# Output of a DFT surrogate for possibly hypothetical materials (not simulated directly)

[ML-HSE06] MnZn₇O₈ (manganese zinc oxide) (space group Cm, No. 8), Zn self-interstitial (remark: further charges may be stable): (+/0) level relative to the valence band maximum = 1.9 eV
[ML-HSE06] Ca₆HfO₈ (calcium hafnium oxide) (space group Fm3̄m, No. 225), vanadium incorporated on the Hf sublattice (remark: further charges may be stable): (+/0) level relative to the valence band maximum = 2.3 eV
[ML-HSE06] LiZnGaF₆ (lithium zinc gallium fluoride) (space group P4₂nm, No. 102), vacant Ga site (remark: further charges may be stable): (+/0) level relative to the valence band maximum = 1.2 eV
[ML-r2SCAN+rVV10 with HSE06 band edges] AgIn₅Se₈ (silver indium selenide) (space group P4̄2m, No. 111), Cr incorporated on the In sublattice (remark: further charges may be stable): (+/0) level relative to the valence band maximum = 0.3 eV